Calculated results with some random noise added

1. 4H-SiC (space group P63mc), Mg on Si's site next to vanadium (V, which isn't a vacancy) on Si's site: approximate hybrid DFT (HSE06) binding energy (positive if they attract) (between neutral defects) 1.33 eV
2. alpha-aluminum oxide (space group R3̄c, #167), F–vacancy complex (F(O)–Vac(O)): approximate hybrid DFT (HSE06) binding energy (positive if they attract) (F_O(+1) + v_O(+1) → F_O–v_O(+2)) -0.76 eV